Surrogate-model predictions

P-3m1 NiTe2(0001) on P63/mmc Zn(0001) | surrogate r2SCAN+rVV10 | work per unit area to separate the interface into two free surfaces 0.73 J m⁻²
orthorhombic lanthanum gallate (100)/palmierite-type strontium orthovanadate (011̄2) stack | surrogate r2SCAN+rVV10 | work per unit area to separate the interface into two free surfaces 1.53 J m⁻²
face-centered cubic aluminum(100)/layered hexagonal MgMoN₂(101̄2) stack | surrogate r2SCAN+rVV10 (remark: this method failed a lab check: work of separation) | work per unit area to separate the interface into two free surfaces 3.01 J m⁻²
cubic zinc selenide (110)/α-Li₂O(111) stack | surrogate r2SCAN+rVV10 | work per unit area to separate the interface into two free surfaces 0.27 J m⁻²
Ca(111) on LaAlO3(10−10) (rhombohedral perovskite structure) | surrogate r2SCAN+rVV10 (remark: this method failed a lab check: a work of adhesion's change between two substrates) | reversible work per unit area to separate the interface into two free surfaces 1.11 J m⁻²
calcium(111)/boron nitride (0001) (layered boron nitride type) interface | surrogate r2SCAN+rVV10 (remark: this method failed its lab check) | reversible work per unit area to separate the interface into two free surfaces 0.18 J m⁻²
Fd-3m HfW2(111) on P4/nmm Bi2OS2(001) | surrogate r2SCAN+rVV10 (remark: this method failed a lab check: work of separation) | work per unit area to separate the interface into two free surfaces 3.29 J m⁻²
P-3m1 AgScSe2(0001) on Fm-3m Cs2TeBr6(111) | surrogate r2SCAN+rVV10 | work per unit area to separate the interface into two free surfaces 0.62 J m⁻²
hexagonal tungsten carbide (101̄0)/rhombohedral sodium bismuthate (0001) stack | surrogate r2SCAN+rVV10 (remark: this method failed a lab check: work of separation) | work per unit area to separate the interface into two free surfaces 0.39 J m⁻²
cubic aluminum phosphide (100)/double perovskite tricalcium tungstate (010) stack | surrogate r2SCAN+rVV10 | work per unit area to separate the interface into two free surfaces 1.68 J m⁻²
cubic zirconium oxysulfide (100)/tetragonal strontium peroxide (001) stack | surrogate r2SCAN+rVV10 | work per unit area to separate the interface into two free surfaces 1.27 J m⁻²
Im-3m Fe(110) on I4/mmm Y2BiO2(101) | surrogate r2SCAN+rVV10 | work per unit area to separate the interface into two free surfaces 1.76 J m⁻²